Surrogate-model predictions

surrogate HSE06 run on monoclinic ZrO2, Mn interstitial beside N in place of one O atom finished: binding energy of the neutral pair = 2.68 eV
surrogate HSE06 run on α-quartz SiO2, Y at a site normally held by Si adjacent to an interstitial Be atom finished: complex binding energy with E_F at mid-gap = 3.27 eV
ML-HSE06 run on cubic BN, complex of O occupying one N site and F occupying one N site at nearest-neighbour separation finished: complex binding energy for total charge +3 = -1.54 eV
estimated HSE06 run on HfSiO4 (space group I41/amd), one C atom in place of a host Hf atom with a single Si atom replacing Hf as its nearest neighbour finished: neutral binding energy = 0.88 eV
estimated HSE run on ZnO, complex of interstitial vanadium and interstitial hydrogen finished: E_bind (H(i)^{+} + vanadium(i)^{+} → (H(i)–vanadium(i))^{2+}, energy released on pairing) = -0.21 eV
ML-estimated HSE06 run on 2H-MoS2 (space group P63/mmc), substitutional Mo on the S site directly beside the Ag_Mo substitutional defect finished: binding energy (positive if they attract) (Ag_Mo(0) + Mo_S(+1) → Ag_Mo–Mo_S(+1)) = 1.34 eV
estimated HSE06 run on zinc-blende ZnS (space group F-43m), Li at a Zn site next to a H_i interstitial finished: complex binding energy for total charge 0 = 1.02 eV
ML-predicted HSE06 run on wurtzite GaN, Y_Ga substitutional defect next to one In atom in place of a host Ga atom finished: binding energy (positive if they attract) (between neutral defects) = -0.05 eV